Estimates, from a fitted model

Columns: ML-estimated elastic constant C11 [gigapascals]; ML-estimated Debye temperature θ_D [K]
CoAu₂F₈ is 53, 199
MgGe3 is 100, 315
Sr₃Ca₄H₃SN₅ is 100, 345
Na3HfBr3Cl4 is 28, 170
Ia-3d Mg3Al2(GeO4)3 is 270, 663
PbMg₀.₂₇Nb₀.₇₃O₃ is 150, 335
BaSm₂Ga₂O₇ is 230, 451
Na₃Sr₆Hg₄ is 30, 145
TlIn₀.₄Ga₀.₆Te₂ is 36, 141
Fe₁.₂Ge₁.₈O₄ is 170, 443
Mo3Sb4.51Te2.49 is 170, 276
ZrFeBr₆ is 21, 142
MgCd₄GeS₇ is 70, 239
S₂CeO₈ is 70, 307
Fm-3m CsRb₂BiBr₆ is 27, 118
P6₃/mmc Cs₀.₀₄Rb₀.₉₆MnI₃ is 23, 109
La₂Tl₉Sb₃Se₁₂ is 57, 144
Zn0.98Co0.02O2H2 is 62, 348
NaGaS₂ is 77, 265
IrZn is 310, 330
P-3m1 Mg₂.₁Zn₀.₉Sb₂ is 80, 236
Al1.23Pt2.77 is 320, 292
Al₁.₉Pt₂.₁ is 300, 333
KSrF₃ is 90, 336
Mo₃Sb₆.₂₄As₀.₇₆ is 200, 300
CeSb₁₂Ir₄ is 190, 255
Ce₃ScHgO₇ is 210, 339
Al23Pt54Ta23 is 300, 227
CuAu1.6O2.4 is 130, 202
GaP₀.₉₅Zr₀.₀₅ is 130, 415
PbNb is 170, 225
NaYBr₄ is 31, 149